Surrogate-model predictions

formula, case, functional, migration barrier [eV]
wurtzite gallium(III) nitride, "interstitial W diffusion, q=+4", ML-DFT-r2SCAN, 1.48
ordered ferroelectric Hf0.5Zr0.5O2, "interstitial Mn diffusion, q=+3", surrogate DFT-r2SCAN, 2.15